Approximate values from a learned model for real and hypothetical materials (not first-principles results).

Compound	Symmetry	Theory	Estimated energy band gap [eV]
Nb5GaIn2 intermetallic	I4/mcm	ML-r2SCAN	0.0
Sr3GaP	C2/m	ML-r²SCAN+rVV10	0.0
ordered ZnTe0.8Se0.2	Imm2	ML-r²SCAN+rVV10	1.6
Ga3Al2Ta5Ca10S12O18	P21/m	ML-r2SCAN	1.9